- Ir2P on CdZnTe2(001): ML-r²SCAN interface energy E_int 0.99 J/m²
- triclinic AlAu6Ga5Ti9Zn5 (P1): ML-r²SCAN bulk modulus B 129 GPa
- tantalum in gold at 500 K: ML-r²SCAN segregation free energy at grain boundaries (ΔF_seg) -0.17 eV
- BaY2CoTe5 (Imm2): ML-r2SCAN+U ΔH_f -1.44 eV per atom
- amorphous Ge12Te55Se33: ML-r2SCAN+rVV10 (remark: a learned potential made the glass) Young modulus 17.2 GPa
- R-3m KLaO2(10-11) on F-43m SiGe(110): ML-r2SCAN+rVV10 with HSE06 band edges VBO (film relative to the substrate) -2.54 eV
- orthorhombic HfO12SiSn2TiZr (Cccm), substitutional gadolinium impurity at the zirconium site (Gd_{Zr}): ML-DD-RSH-CAM (remark: further charges may be stable; 4f levels left out) transition level ε(0/1−) measured from the VBM 1.44 eV
- amorphous alumina with a Cr3Au metal gate, with 4.5 interfacial O atoms per nm²: ML-r²SCAN (remark: a learned potential made the glass) rigid work of separation 1.83 J/m²
- cubic BiMgZn4(111) surface (F-43m): ML-r²SCAN *OOH adsorption energy ΔE from r2SCAN 2.90 eV
- Pd(001) on TiO2(001) (anatase structure): ML-r2SCAN+rVV10 (remark: this method failed a lab check) ideal work of separation (W_sep) 1.41 J/m²
- Cs8OCl3F3 (R-3m), (0001) surface: ML-r²SCAN surface energy per unit area 0.14 J/m²
- cubic CZr(100) surface (Fm-3m): ML-r²SCAN surface energy per unit area 1.72 J/m²
- tetragonal Bi2CaPd9 (P4/mmm): ML-r²SCAN unscreened plasma frequency 2.51 eV
- silicon/Si0.40625Ge0.5Sn0.09375 interface, strained to Si0.25Ge0.75 (001): ML-HSE06 + spin-orbit coupling (remark: this method failed a lab check) VBO (first layer relative to the second layer) -0.46 eV
- I41/amd Zr9S2 (101)/C2/c yttrium niobate (010): ML-r2SCAN+rVV10 with HSE06 band edges (remark: this method failed a lab check) Schottky barrier Φ_n 0.70 eV
- monoclinic C14H18N4 (Pc): ML-HSE06 estimated VBM–CBM gap 3.88 eV
- Zr2(BiO4)(PO4) (I-4), (001) surface: ML-r²SCAN surface energy per unit area 0.93 J/m²
- orthorhombic CrRh5(010) surface (Cmmm): ML-r²SCAN surface energy per unit area 2.44 J/m²
- Fm-3m potassium bromide (100) covered by P4/mbm Mo3B2 (100): ML-r2SCAN+rVV10 (remark: this method failed a lab check) separation work 0.71 J/m²
- monoclinic Hg2Mo2O7 (C2/c): ML-r²SCAN effective mass of holes 1.80 m_0
- Ba3Al2As4 (C2/c), interstitial As: ML-HSE06 (remark: further charges may be stable) transition level ε(0/1−) measured from the VBM 0.62 eV
- cubic Ga (Fm-3m), dilute Au dopant: ML-r²SCAN solution enthalpy referenced to the pure solute element -0.05 eV
- Ca3CoScO6 (P-1), at 300 K: ML-r2SCAN+U isotopically pure lattice thermal conductivity 6.7 W/m-K
- cubic F12Pd4Rb (Im-3): ML-HSE06 estimated VBM–CBM gap 0.00 eV